Machine-learning estimates, not calculations

Task: estimate the estimated HSE06 result for one Lu atom in place of a host Hf atom adjacent to a single Cr interstitial in monoclinic HfO2 [P21/c] (remark: shallow levels aren't counted).
Answer: -1/-2 thermodynamic level (from VBM) 5.1 eV